# Properties predicted by machine learning for possibly hypothetical materials (not calculations)

monoclinic La4Al2O9 [P21/c, no. 14], Ga at the Al position by ML-DFT-HSE06 (remark: further charges may be stable) → ε(0/1+) − E_v 0.75 eV
orthorhombic TiSn3O8 [Immm, no. 71], Sb at the Sn position by ML-DFT-HSE06 (remark: further charges may be stable) → ε(0/1+) − E_v 3.04 eV
monoclinic KCu4SiSe4 [P21, no. 4], native Se interstitial by ML-DFT-HSE06 (remark: further charges may be stable) → ε(0/1+) − E_v 0.23 eV
monoclinic ordered In0.75Al0.25N [Cm, no. 8], Fe at the In position by ML-DFT-HSE06 (remark: further charges may be stable) → ε(0/1+) − E_v 0.18 eV
rhombohedral CaMg3(CO3)4 [R32, no. 155], native Ca interstitial by ML-DFT-HSE06 (remark: further charges may be stable) → ε(0/1+) − E_v 5.08 eV
tetragonal Ag2BeSiSe4 [I-4, no. 82], Si vacancy by ML-r2SCAN with HSE06 band edges (remark: further charges may be stable) → ε(0/1+) − E_v 0.69 eV
tetragonal SrHfN2 [P4/nmm, no. 129], native Sr interstitial by ML-DFT-HSE06 (remark: further charges may be stable) → ε(0/1+) − E_v 2.49 eV
Cd3ZnS4 [P-43m], Al on Zn's site by ML-r2SCAN with HSE06 band edges (remark: further charges may be stable) → ε(0/1+) − E_v 2.30 eV